copper indium sulfide (110) [I-42d] on a silver gallium selenide (101) [I-42d] substrate, fit 2 by ML-r²SCAN+rVV10 (remark: this method failed a lab check) → work of interfacial separation 0.6 J/m2
a-Hf0.68La0.32ON0.56 by ML-r²SCAN+rVV10 (remark: a learned potential made the glass) → density 8.5 g/cm^3
Tl2Ga2Sn3O12 (space group P-6m2, hexagonal) by ML-r²SCAN+rVV10 → estimated energy gap 0.8 eV
K2BaCd2Ga4Ge16 (space group R3m, rhombohedral) by ML-HSE → estimated energy gap 0.5 eV
ordered In0.5Ga0.25Al0.25P (space group Pc, monoclinic), (011)-oriented surface by ML-r²SCAN → E_vac − E_VBM 5.6 eV
Sr2MnHfS5 (space group Cmc21), neutral S vacancy, S-rich by ML-r²SCAN → defect formation enthalpy ΔHf 3.4 eV
FeGeO3 (space group C2/c, monoclinic) by ML-r²SCAN+U and HSE06 → high-frequency dielectric constant 3.6
P63/mmc Li3As(0001) on P63mc CdS(10-10) by ML-r²SCAN+rVV10 with HSE06 band edges → hole barrier from Li3As into CdS 1.7 eV
a-As15Sb12Se16S57 (at.%) by an ML model of a learned potential → density 3.4 g/cm^3
Pd2Ga in contact with silicon(110), with As segregation by ML-r²SCAN with HSE06 band edges (remark: this method failed a lab check) → φBn 0.4 eV
ZnTa4Te3 (space group P6_3/mmc, hexagonal), (10-12)-oriented surface by ML-r²SCAN → work function Φ 4.1 eV
Ag11Ge7TeS7 (space group I4/mmm) by ML-HSE → estimated energy gap 0.0 eV